Machine-learning estimates, not calculations

ML-estimated r2SCAN meta-GGA predicts that Fe migration by the interstitial mechanism in MgO (Fm-3m) (rock-salt, charge +1) has a migration barrier of 0.27 eV.